Machine-learning estimates, not calculations

Calculations on a complex of a lanthanum dopant on an aluminum site and a scandium dopant on an aluminum site in AlN with ML-estimated hybrid DFT (HSE06) (remark: shallow levels aren't counted) yield a transition level above valence band (0/-1) of 5.53 eV.

Calculations on a complex of an yttrium dopant on a lanthanum site and interstitial copper in hexagonal La2O3 in P-3m1 with ML-predicted hybrid DFT (HSE06) (remark: shallow levels aren't counted) yield a transition level above valence band (+2/+1) of 2.02 eV.

With surrogate hybrid DFT (HSE06), we obtain for a complex of an iron dopant on an aluminum site and a titanium dopant on an aluminum site in α-Al2O3 (remark: shallow levels aren't counted) a transition level above valence band (-2/-3) of 7.8 eV.

With ML-predicted hybrid DFT (HSE06), we obtain for a complex of a silicon antisite on the carbon site and a tin dopant on a carbon site in 4H-SiC in P63mc (remark: shallow levels aren't counted) a transition level above valence band (+2/+1) of 0.8 eV.

With surrogate hybrid DFT (HSE06), we obtain for a complex of a carbon dopant on an oxygen site and a vacancy on the silicon sublattice in α-quartz SiO2 in P3221 (remark: shallow levels aren't counted) a transition level above valence band (-1/-2) of 5.42 eV.

With ML-predicted hybrid DFT (HSE06), we obtain for C on Zn's site next to a vacancy of Zn in zinc-blende ZnSe in F-43m (remark: shallow levels aren't counted) a transition level above valence band (+1/0) of 0.13 eV.

Calculations on a complex of an iron dopant on a gallium site and interstitial chromium in GaN with ML-estimated hybrid DFT (HSE06) (remark: shallow levels aren't counted) yield a transition level above valence band (+2/+1) of 1.2 eV.

Calculations on a complex of a niobium dopant on a boron site and interstitial sodium in hexagonal BN with ML-estimated hybrid DFT (HSE06) (remark: shallow levels aren't counted) yield a transition level above valence band (+2/+1) of 1.63 eV.

Calculations on a complex of a phosphorus dopant on a silicon site and a tin dopant on a zirconium site in zircon-type ZrSiO4 with ML-hybrid DFT (HSE06) (remark: shallow levels aren't counted) yield a transition level above valence band (+1/-1) of 4.61 eV.

With estimated hybrid DFT (HSE06), we obtain for a complex of a carbon dopant on a hafnium site and interstitial nickel in monoclinic HfO2 in P21/c (remark: shallow levels aren't counted) a transition level above valence band (-4/-5) of 5.66 eV.

With ML-estimated hybrid DFT (HSE06), we obtain for a complex of a magnesium dopant on a silicon site and a tellurium dopant on a nitrogen site in β-Si3N4 (remark: shallow levels aren't counted) a transition level above valence band (-1/-3) of 5.68 eV.

Calculations on Be on C's site next to W on C's site in C in Fd-3m with ML-predicted hybrid DFT (HSE06) (remark: shallow levels aren't counted) yield a transition level above valence band (+2/+1) of 0.23 eV.

With estimated hybrid DFT (HSE06), we obtain for a complex of a potassium dopant on a gallium site and a lutetium dopant on a gallium site in GaAs (remark: shallow levels aren't counted) a transition level above valence band (0/-1) of 0.5 eV.

With surrogate hybrid DFT (HSE06), we obtain for a complex of substitutional tin and interstitial carbon in Ge (remark: shallow levels aren't counted) a transition level above valence band (0/-1) of 0.72 eV.

With ML-predicted hybrid DFT (HSE06), we obtain for Au on Si's site next to a vacancy of Ge in zinc-blende SiGe in F-43m (an ordered alloy) (remark: shallow levels aren't counted) a transition level above valence band (-1/-2) of 0.78 eV.

Calculations on a complex of a boron dopant on an indium site and a phosphorus antisite on the indium site in InP with surrogate hybrid DFT (HSE06) (remark: shallow levels aren't counted) yield a transition level above valence band (+1/0) of 0.98 eV.

Calculations on Ca on Si's site next to P on Si's site in diamond cubic Si in Fd-3m with estimated hybrid DFT (HSE06) (remark: shallow levels aren't counted) yield a transition level above valence band (+1/0) of 0.34 eV.

With surrogate hybrid DFT (HSE06), we obtain for a complex of a beryllium dopant on a cerium site and interstitial chromium in ceria (CeO2) in Fm-3m (remark: shallow levels aren't counted) a transition level above valence band (-1/-2) of 3.19 eV.

Calculations on Sr on Ti's site next to interstitial F in rutile TiO2 in P42/mnm with surrogate hybrid DFT (HSE06) (remark: shallow levels aren't counted) yield a transition level above valence band (0/-1) of 0.58 eV.

Calculations on a complex of a vacancy on the oxygen sublattice and a gallium interstitial in monoclinic Ga2O3 with ML-hybrid DFT (HSE06) (remark: shallow levels aren't counted) yield a transition level above valence band (+1/-1) of 4.18 eV.

Calculations on a complex of a gallium dopant on an oxygen site and a silicon dopant on an indium site in cubic In2O3 with ML-predicted hybrid DFT (HSE06) (remark: shallow levels aren't counted) yield a transition level above valence band (+2/0) of 2.02 eV.

Calculations on Ba on B's site next to P on As's site in cubic BAs in F-43m with surrogate hybrid DFT (HSE06) (remark: shallow levels aren't counted) yield a transition level above valence band (+1/0) of 0.59 eV.

Calculations on a complex of a selenium dopant on an arsenic site and interstitial manganese in AlAs with ML-estimated hybrid DFT (HSE06) (remark: shallow levels aren't counted) yield a transition level above valence band (+1/0) of 1.92 eV.

With ML-hybrid DFT (HSE06), we obtain for a complex of a barium dopant on a tin site and a sodium dopant on a tin site in romarchite (SnO) (remark: shallow levels aren't counted) a transition level above valence band (0/-1) of 0.22 eV.

Calculations on a complex of a cadmium dopant on a zinc site and interstitial nitrogen in InGaZnO4 in P2/m (an ordered alloy) with ML-estimated hybrid DFT (HSE06) (remark: shallow levels aren't counted) yield a transition level above valence band (+3/+2) of 0.17 eV.

Calculations on F on O's site next to interstitial N in cubic Sc2O3 in Ia-3 with surrogate hybrid DFT (HSE06) (remark: shallow levels aren't counted) yield a transition level above valence band (+2/0) of 2.21 eV.

With ML-predicted hybrid DFT (HSE06), we obtain for a complex of an indium dopant on an yttrium site and a tellurium dopant on an oxygen site in C-type Y2O3 (remark: shallow levels aren't counted) a transition level above valence band (0/-2) of 5.19 eV.

Calculations on a complex of a nitrogen dopant on a sulfur site and a titanium dopant on a tungsten site in tungstenite (WS2) in P63/mmc with estimated hybrid DFT (HSE06) (remark: shallow levels aren't counted) yield a transition level above valence band (0/-1) of 0.06 eV.